Calculated results with some random noise added

At the approximate HSE level, Mn migration by the interstitial mechanism in WS2 (P63/mmc) (bulk 2H, charge +2, unpaired electrons: 5) shows a migration barrier (within the (0 0 1) plane) of 0.61 eV.
According to approximate r²SCAN, diffusion of interstitial vanadium in β-gallium sesquioxide (triply positive, unpaired electrons: 2) (remark: In r2SCAN a form with the displaced host atom further from the guest, or the host further rearranged, lies up to 0.2 eV below the lowest compact form) has a migration barrier (along [0 0 1]) of 0.76 eV.
According to approximate r²SCAN, diffusion of interstitial gold in wurtzite beryllium monoxide (singly positive) has a migration barrier (within the (0 0 1) plane) of 1.73 eV.
At the approximate r²SCAN level, Zn migration by the interstitial mechanism in Y2O3 (Ia-3) (bixbyite, charge +2) shows a migration barrier (in all three dimensions) of 0.84 eV.